# Neural-network predictions for real and hypothetical materials (not simulated directly)

Task: estimate the ML-hybrid DFT (HSE06) result for GaPaO₄ (#65).
Answer: electronic dielectric constant 4.32

Task: estimate the ML-hybrid DFT (HSE06) result for C₉H₈N₂O (#2).
Answer: electronic dielectric constant 3.07

Q: What does ML-hybrid DFT (HSE06) give for NiCo₂O₄ (nickel cobaltite) (#141)?
A: The electronic dielectric constant is 5.62.

Task: estimate the ML-hybrid DFT (HSE06) result for Dy₄Te₃S₄ (#42).
Answer: electronic dielectric constant 8.2

Task: estimate the ML-DFT (r2SCAN) result for BaSnCl₂F₂ (#99).
Answer: electronic contribution to the dielectric constant from r2SCAN 3.63

Q: What does ML-DFT (r2SCAN) give for Ga₄SnC₄ (#186)?
A: The electronic dielectric constant is 9.0.

Q: What does ML-hybrid DFT (HSE06) give for Ba₂CeWO₆ (#2)?
A: The electronic dielectric constant is 5.02.

Task: estimate the ML-hybrid DFT (HSE06) result for Ba₂S₃ (#15).
Answer: electronic dielectric constant 4.61

Task: estimate the ML-hybrid DFT (HSE06) result for FrV(SO₄)₂ (#147).
Answer: electronic dielectric constant 2.64

Q: What does ML-DFT (r2SCAN) give for Sr2Mg2P2O (I4/mmm)?
A: The electronic dielectric constant is 6.58.

Task: estimate the ML-r2SCAN+U and HSE06 result for RaCrF₅ (#15).
Answer: electronic dielectric constant 2.24

Q: What does ML-DFT (r2SCAN) give for RaSiO₃ (#19)?
A: The electronic dielectric constant is 2.89.

Task: estimate the ML-r2SCAN+U and HSE06 result for Al₂GaFe₃Bi₃F₁₈ (#23).
Answer: electronic dielectric constant 2.73

Q: What does ML-hybrid DFT (HSE06) give for Zn₃As₂O₆ (zinc orthoarsenite) (#55)?
A: The electronic dielectric constant is 3.08.

Q: What does ML-DFT (r2SCAN) give for Na₂SbPSe₄ (#5)?
A: The electronic contribution to the dielectric constant from r2SCAN is 7.81.

Q: What does ML-hybrid DFT (HSE06) give for NaTaWO₆ (#62)?
A: The electronic dielectric constant is 4.23.

Task: estimate the ML-hybrid DFT (HSE06) result for W₃Se₄S₂ (#187).
Answer: electronic dielectric constant 10.7

Task: estimate the ML-r2SCAN and r2SCAN+rVV10 result for Sm₃CuSnS₇ (#9).
Answer: electronic dielectric constant 7.17

Task: estimate the ML-DFT (r2SCAN) result for Ru₃OS₅ (#19).
Answer: electronic contribution to the dielectric constant from r2SCAN 15.6

Task: estimate the ML-hybrid DFT (HSE06) result for Mg₂GaTaO₆ (#35).
Answer: electronic dielectric constant 3.78

Task: estimate the ML-hybrid DFT (HSE06) result for Zn₇CoAg₈Ru₈F₄₈ (#2).
Answer: electronic dielectric constant 2.87

Task: estimate the ML-DFT (r2SCAN) result for BaZr2O5 (Cmcm).
Answer: electronic dielectric constant 4.02

Q: What does ML-DFT (r2SCAN) give for CsMgCd₃As₃ (#25)?
A: The electronic contribution to the dielectric constant from r2SCAN is 10.1.

Q: What does ML-hybrid DFT (HSE06) give for Ca₃Te₂Si₃O₁₂ (#40)?
A: The electronic dielectric constant is 3.28.

Task: estimate the ML-HSE06, on the structure from r2SCAN+U result for Bi₂Te₃·4H₂O (#8).
Answer: electronic dielectric constant 6.70

Task: estimate the ML-r2SCAN+U and HSE06 result for Na2CuAuO4 (P2/m).
Answer: electronic dielectric constant 5.17

Task: estimate the ML-DFT (r2SCAN) result for FrCO₂F₅ (#14).
Answer: electronic dielectric constant 2.02

Task: estimate the ML-hybrid DFT (HSE06) result for Sr6CrN5 (P63/mcm).
Answer: electronic dielectric constant 5.37

Q: What does ML-hybrid DFT (HSE06) give for TlBe₂SbO₆ (#225)?
A: The electronic dielectric constant is 4.13.

Q: What does ML-r2SCAN and HSE06 give for Sr₂LaCu₂AlO₇ (#2)?
A: The electronic dielectric constant is 4.11.

Task: estimate the ML-hybrid DFT (HSE06) result for ZrCuPS (#156).
Answer: electronic dielectric constant 14.1

Q: What does ML-hybrid DFT (HSE06) give for Ba₂MnGa₆O₁₂ (#148)?
A: The electronic dielectric constant is 3.44.